Output of a DFT surrogate for known or invented materials (not calculations):

We ran ML-r2SCAN with spin–orbit coupling on BaI₂F₈ [I-4] and found that its conduction-band spin splitting Δ_c is 15.1 meV. When Na₈Sc₃Ag₃SnAs₂S₉ [P2₁] is calculated with ML-DFT (r2SCAN), the rate of change of the band gap with pressure is 20 meV/GPa. When GaNbF6 [P312] is calculated with ML-r2SCAN shifted to the HSE06 gap, the absorption threshold for vertical transitions at α = 10 μm⁻¹ is 4.66 eV. When BaCuHg₂F₈ [P-1] is calculated with ML-r2SCAN+U, the T_D is 212 K. We ran ML-r2SCAN+U shifted to the HSE06 gap on h-TmMnO₃ and found that its double refraction at long wavelengths is 0.084. We ran ML-DFT (r2SCAN) on Ru₃Al₁₃ [R3c] and found that its compressional wave velocity is 7.25 km/s. When PtY₆Se₃S₂ [P-6m2] is calculated with ML-DFT (r2SCAN), the imaginary part of the interband dielectric function at 2 eV is 5.85. When LiCr₅Se₈ [C2/m] is calculated with ML-r2SCAN and HSE06, the total intensity of the IR-active modes is 3342 km/mol. When GaGeSbSe [Cc] is calculated with ML-r2SCAN+rVV10, the frequency of the uppermost LO branch as q → 0 is 271 1/cm. When CaBi₂GeO₆ [R3] is calculated with ML-r2SCAN shifted to the HSE06 gap with spin–orbit coupling, the absorption threshold for vertical transitions at α = 1 μm⁻¹ is 3.70 eV. When the (111) surface plane of BaSm₂O₄ [Pnma] is calculated with ML-DFT (r2SCAN) (remark: 4f levels left out), the estimated band gap at the surface is 2.93 eV. We ran ML-DFT (r2SCAN) on SrMgIn2Ga4 [Amm2] and found that its C66 is 19.9 GPa. We ran ML-r2SCAN with spin–orbit coupling on Mn₂₂H₄₂Cl₄N₄Pt [C2/m] and found that its electronic band gap at the r2SCAN+SOC level is 0.77 eV. When Rb₂CeYTe₄ [P2/m] is calculated with ML-r2SCAN+rVV10 shifted to the HSE06 gap, the double refraction at long wavelengths is 0.116. When BaNi₂Ge₂ [Cmcm] is calculated with ML-DFT (r2SCAN), the plasmonic quality factor −ε_1/ε_2 at 633 nm is 0.15. We ran ML-DFT (r2SCAN) on TaRh5Zn4 [P4/mmm] and found that its density of states at the Fermi energy including spin-orbit interaction is 0.427 per eV per atom. We ran ML-r2SCAN+rVV10 on Zr₁₀Ti₅Te₁₂Se₈ [P3m1] and found that its Poisson ratio is 0.233. When amorphous Hf57Ge33Si10 oxide is calculated with ML-r2SCAN with HSE06's shift (remark: a learned potential made the glass; this method failed a lab check), the refractive index n at λ = 633 nm is 1.908. When Cr₂IrB₂ [Pnnm] is calculated with ML-DFT (r2SCAN), the compressional wave velocity is 6.27 km/s. When Zr₃V₃InPd₂Pt₃ [Immm] is calculated with ML-DFT (r2SCAN), the volume is 17.1 A^3/atom. We ran ML-DFT (r2SCAN) on Nb2VB6 [R-3m] and found that its net magnetization is 0.000 μB per atom. We ran ML-r2SCAN+rVV10 shifted to the HSE06 gap on KCd₂F₁₂ [P-1] and found that its absorption threshold for vertical transitions at α = 10 μm⁻¹ is 3.18 eV. We ran ML-r2SCAN, against HSE06's band edges on Zr on Nb's site in Ag3NbS4 [P-43m] and found that its trap depth of the deepest defect level, relative to the nearest band edge is 0.248 eV. When MgSn2O4 [C2/m] is calculated with ML-r2SCAN+rVV10, the specific heat at constant volume at 298 K is 0.417 J/(g K).